ML-DFT-r2SCAN predicts that monoclinic Ag3SbPdSe2F14 (space group No. 14) (300 K) has a median mean free path Λ of thermal energy carriers of 3.7 nm.
ML-r²SCAN+rVV10 predicts that amorphous Ag7Ge7S86 (at.%) (remark: a learned potential made the glass) has an average distance between bonded atoms of 2.214 Å.